Estimated by a model fitted to DFT

Formula, Symmetry, Case, Method, Result
GeO2, P42/mnm, "vacancy-mediated Sr diffusion, rutile, on Ge's site, paired with a vacancy of Ge, charge -6", surrogate r2SCAN, migration enthalpy 2.6 eV
MgO, Fm-3m, "Ag migration by the interstitial mechanism, rock-salt, charge 0", ML-predicted HSE06, long-range migration barrier 0.28 eV
GaP, F-43m, "vacancy-mediated Si diffusion, zinc-blende, on P's site, paired with a vacancy of P, charge +2", ML-HSE06, long-range migration barrier 2.52 eV
HfO2, -, "Pd in interstitial configuration carrying total charge +2, polar orthorhombic", estimated r2SCAN, rate-limiting migration barrier 2.23 eV
ZnS, -, "interstitially diffusing Sr in the +2 charge state, zinc-blende", ML-predicted r2SCAN, migration barrier 1.25 eV
bcc Ta, -, Y_Ta with a neighbouring V_Ta, ML-predicted r2SCAN, migration barrier 1.03 eV
3C-SiC, -, H_Si with a neighbouring V_Si carrying total charge +1, estimated HSE06, activation energy for migration 4.45 eV
zinc-blende ZnTe, -, diffusing As interstitials carrying total charge +1, estimated r2SCAN, rate-limiting migration barrier 0.47 eV